The ML-estimated band gap of Mn$_{0.94}$Zn$_{0.06}$PS takes the value 0.83 eV. AlTlS$_2$ has an ML-estimated band gap energy of approximately 2.22 eV.